At the ML-r2SCAN+rVV10 with HSE06 band edges level, TiN(001) on CaWO4(001) (scheelite structure) shows an n-type SBH of 0.58 eV.
At the ML-r2SCAN+rVV10 with HSE06 band edges level, a Mo (110) coating on SiC (110) (zinc blende type) shows an n-type SBH of 0.55 eV.
According to ML-r2SCAN+rVV10 with HSE06 band edges, a Pd (111) coating on rock salt-structured MgO (001) has an n-type SBH of 4.13 eV.
According to ML-r2SCAN+rVV10 with HSE06 band edges, a W (110) coating on Hf-terminated orthorhombic perovskite-structured SrHfO3 (010) has an n-type SBH of 2.07 eV.